Surrogate-model predictions for possibly hypothetical materials:

ML-r²SCAN+rVV10 run on Os(0001)/scheelite-type PbWO4(101) stack (remark: this method failed a lab check) finished: work of interfacial separation per unit area = 0.79 J/m²